{"compound": "orthorhombic Sr2CdSn3Te6", "space_group": "Fmm2", "method": "ML-r²SCAN+rVV10 and r²SCAN", "elastic constant (C44) [GPa]": 18}
{"compound": "Hf2Al3", "space_group": "P4/m", "method": "ML-r2SCAN", "absorption of a small sphere in water (700 to 1350 nm) [μm²/μm³]": 5.0}
{"compound": "cubic Zr3Sn", "space_group": "Pm-3n", "method": "ML-r2SCAN", "interband ε2 (1.25 eV)": 31}
{"compound": "monoclinic Ca2Zn5Ge8O22F2", "space_group": "C2/m", "method": "ML-r2SCAN", "elastic constant (C11) [GPa]": 217}